# Surrogate-model predictions for materials that may not exist

BaC2 (space group I-4m2, tetragonal), (1 1 2) surface, from the bulk band edges by ML-r²SCAN => ionization energy 4.7 eV
BeTi5O11 (space group Pnma, orthorhombic), (1 0 0) surface, from the bulk band edges by ML-HSE => ionization energy 8.4 eV
KAmSiS4 (space group R-3m, rhombohedral), (0001) surface, from the bulk band edges by ML-HSE => ionization energy 4.5 eV
LaSiTe (space group Pnma, orthorhombic), (0 0 1) surface, from the bulk band edges by ML-HSE => ionization energy 4.7 eV
La3GeN4F (space group Pnma), (011) surface, from the bulk band edges by ML-HSE => ionization energy 3.5 eV
SrBiAgSeS2 (space group Cmcm, orthorhombic), (0 1 1) surface, from the bulk band edges by ML-r²SCAN+rVV10 => ionization energy 5.5 eV
AlO2 (space group C2/c, monoclinic), (2 0 -1) surface, from the bulk band edges by ML-HSE => ionization energy 9.1 eV
MgNbO4 (space group P-1, triclinic), (0 0 1) surface, from the bulk band edges by ML-HSE => ionization energy 8.7 eV
Be2InAsTe2 (space group Cc, monoclinic), (1 1 0) surface, from the bulk band edges by ML-HSE => ionization energy 5.4 eV
Ca2InPN4 (space group Pmn21), (110) surface, from the bulk band edges by ML-r²SCAN => ionization energy 2.9 eV
BaMnS3 (space group Pnma, orthorhombic), (1 0 2) surface, from the bulk band edges by ML-r²SCAN => ionization energy 4.9 eV
Ag2GaInSe4 (space group I-42m, tetragonal), (1 0 1) surface, from the bulk band edges by ML-HSE => ionization energy 5.9 eV